Estimated by a model fitted to DFT

P41212 Ti5Si4 (001) grown on Fm-3m LaS (100) was studied in ML-r2SCAN+rVV10, where its separation work equals 1.68 J/m².

Cmc21 Si2N2O(100) on R-3m MgB9N(0001) was studied in ML-r2SCAN+rVV10, where its separation work equals 3.47 J/m².

P-62m TaN (10-10) grown on P-3m1 Pd3P2S8 (0001) was studied in ML-r2SCAN+rVV10 (remark: this method failed a lab check: work of separation), where its separation work equals 1.74 J/m².

Within ML-r2SCAN+rVV10, P63/mmc Ho(0001) on Cmcm YGe(010) is found to have a separation work of 2.41 J/m².

Within ML-r2SCAN+rVV10, I4/mcm W5Si3(110) on I4/mcm Mo5Si3(101) is found to have a separation work of 4.6 J/m².

Fm-3m Ir (111) grown on Pnma YFeO3 (110) was studied in ML-r2SCAN+rVV10 (remark: this method failed a lab check: work of separation), where its separation work equals 1.81 J/m².

Within ML-r2SCAN+rVV10, P-4m2 InGaSb2 (001) [zincblende (100)] grown on P63/mmc SrCuAs (10-10) is found to have a separation work of 1.02 J/m².

Pbam PbZrO3 (001) grown on I-4 ZnGa2Te4 (100) was studied in ML-r2SCAN+rVV10, where its separation work equals 0.4 J/m².

Sc (0001) on a WO3 (001) (monoclinic tungsten trioxide structure) substrate was studied in ML-r2SCAN+rVV10 (remark: this method failed a lab check: a work of adhesion's change between two substrates), where its ideal work of separation (W_sep) equals 4.02 J/m².

Fm-3m Ir (110) grown on Pm-3n Nb3Ge (110) was studied in ML-r2SCAN+rVV10, where its separation work equals 6.26 J/m².

Within ML-r2SCAN+rVV10, I4/mmm Sr4P2O (001) grown on Pm-3m K3OI (100) is found to have a separation work of 0.97 J/m².

Within ML-r2SCAN+rVV10, P63/mmc Ho (0001) grown on Fm-3m Rb2S (111) (remark: this method failed a lab check: work of separation) is found to have a separation work of 0.58 J/m².

Hf (0001) on a LaOBr (001) (matlockite structure) substrate was studied in ML-r2SCAN+rVV10 (remark: this method failed a lab check: a work of adhesion's change between two substrates), where its ideal work of separation (W_sep) equals 0.62 J/m².

Within ML-r2SCAN+rVV10, P-421m BaTe3(101) on Pnma PbBr2(001) is found to have a separation work of 0.44 J/m².

Within ML-r2SCAN+rVV10, P63/mmc V2GaC (0001) grown on I-42d CuAlSe2 (103) (remark: this method failed a lab check: work of separation) is found to have a separation work of 2.91 J/m².

Pm-3m Fe4N (111) grown on Pa-3 PdSb2 (111) was studied in ML-r2SCAN+rVV10, where its separation work equals 2.8 J/m².

C2/m Ti8Se3 (001) grown on Fm-3m Co2MnGa (110) was studied in ML-r2SCAN+rVV10, where its separation work equals 3.32 J/m².

Within ML-r2SCAN+rVV10, R-3m CuGaO2 (01-12) grown on P4/nmm LaOBr (001) is found to have a separation work of 0.36 J/m².

P6222 NbSi2 (10-10) grown on Im-3 IrSb3 (110) was studied in ML-r2SCAN+rVV10 (remark: this method failed a lab check: work of separation), where its separation work equals 2.69 J/m².

Pm-3n Mo3Ga (111) grown on Pm-3m LaSn3 (111) was studied in ML-r2SCAN+rVV10, where its separation work equals 3.01 J/m².

P63/mmc Ti2GaN (0001) grown on Fm-3m KF (100) was studied in ML-r2SCAN+rVV10 (remark: this method failed a lab check: work of separation), where its separation work equals 0.34 J/m².

P6/mmm NbB2(10-11) on R-3c FeBO3(10-14) was studied in ML-r2SCAN+rVV10 (remark: this method failed a lab check: work of separation), where its separation work equals 1.45 J/m².

Pb (111) on a VC (001) (rock salt structure) substrate was studied in ML-r2SCAN+rVV10 (remark: this method has passed no lab check, and failed one on pairs that react), where its ideal work of separation (W_sep) equals 0.94 J/m².

Within ML-r2SCAN+rVV10, P63/mmc InSe (0001) grown on P63/mmc K3As (10-10) is found to have a separation work of 0.31 J/m².

Within ML-r2SCAN+rVV10, Fm-3m Pd (100) grown on I-4 Ni3P (101) is found to have a separation work of 3.62 J/m².

Pm-3m VTc (100) grown on R-3m KPrS2 (10-14) was studied in ML-r2SCAN+rVV10 (remark: this method failed a lab check: work of separation), where its separation work equals 1.6 J/m².

Within ML-r2SCAN+rVV10, P63/mmc BN(0001) on Fm-3m LiI(100) is found to have a separation work of 0.24 J/m².

Within ML-r2SCAN+rVV10, P42/mnm CrO2 (101) grown on C2/c ZnSiO3 (100) (remark: this method failed a lab check: work of separation) is found to have a separation work of 1.51 J/m².

P63/mmc Ti2GaC (0001) grown on Pmmn CrSBr (001) was studied in ML-r2SCAN+rVV10 (remark: this method failed a lab check: work of separation), where its separation work equals 1.05 J/m².

P63/mmc PdTe (10-10) grown on R-3m Pt2Te3 (0001) was studied in ML-r2SCAN+rVV10, where its separation work equals 0.37 J/m².

P63/mmc Ta4AlC3 (0001) grown on P4/mmm CoPt (101) was studied in ML-r2SCAN+rVV10, where its separation work equals 5.12 J/m².

Pnma Ni3B (010) grown on I4/mmm La2O2Te (102) was studied in ML-r2SCAN+rVV10 (remark: this method failed a lab check: work of separation), where its separation work equals 1.7 J/m².